Values estimated by a neural network for possibly hypothetical materials:

* Mg₄Sc₈Ga₉Ge₃Rh₁₆ (P4̄m2): ML-HSE predicted energy gap 0.00 eV